Estimated by a model fitted to DFT

| Compound | Method | Remark | W_sep [J/m²] |
|---|---|---|---|
| Fe3Al2Si4(021) on Se(10-10) | estimated r2SCAN+rVV10 | this method failed a lab check: work of separation | 1.89 |
| LuRh2(100) on Ru(10-11) | estimated r2SCAN+rVV10 | - | 4.36 |
| I4/mcm Nb5Si3(100) on Pm-3m Ni3Si(100) | estimated r2SCAN+rVV10 | - | 4.99 |
| SiTe2(10-10) on WSi2(110) | estimated r2SCAN+rVV10 | - | 1.67 |
| Bi(0001)/B-ended TiB2(0001) (aluminium diboride type) interface | estimated r2SCAN+rVV10 | this method has passed no lab check, and failed one on pairs that react | 1.44 |
| NiSb(10-10) on TiSi2(111) (Fddd) | estimated r2SCAN+rVV10 | - | 1.71 |
| 1T'-MoTe2(001) on NbO(110) | estimated r2SCAN+rVV10 | - | 0.77 |
| YSF(0001) on CuGaSe2(110) | estimated r2SCAN+rVV10 | - | 0.32 |
| TlInS2(0001) on Si(100) | estimated r2SCAN+rVV10 | - | 0.81 |
| Nb2C(100) on NiS(11-20) | estimated r2SCAN+rVV10 | - | 3.04 |
| Pm-3m BaMoO3(111) on Pnma Pd3B(010) | estimated r2SCAN+rVV10 | - | 3.19 |
| P6/mmm YSi2(10-10) on I-42m Cu2CdSnTe4(001) | estimated r2SCAN+rVV10 | this method failed a lab check: work of separation | 0.86 |
| Imma BaPbO3(100) on I-42d ZnSnAs2(110) | estimated r2SCAN+rVV10 | - | 2.28 |
| AgCd2GaS4(110) on Li2O(111) | estimated r2SCAN+rVV10 | - | 0.31 |
| Ni(110) on Ba4Sb2O(001) | estimated r2SCAN+rVV10 | this method failed a lab check: work of separation | 1.77 |
| P4/mmm SrNb4O6(001) on Fm-3m NaBr(100) | estimated r2SCAN+rVV10 | this method failed a lab check: work of separation | 1.03 |